ML-r²SCAN+rVV10 with HSE06 band edges gives a Li substitutional on Mg (Li_Mg) in CaMg2Bi2 [P-3m1] (in the growth that favours it most) (remark: further charges may be stable) a formation energy with Fermi level in mid gap of -0.25 eV.
ML-r²SCAN gives the Sr3Co2Se5 (150) surface [Immm] an ionization energy of 4.43 eV.
ML-r²SCAN+rVV10 with HSE06 band edges predicts that the antimony(0001)/yttrium fluoride (010) (β-YF3 type) interface has an electron barrier of 3.97 eV.
ML-r²SCAN+rVV10 predicts that TlLaSe2Cl [P21/m] has an energy of formation of -1.59 eV/atom.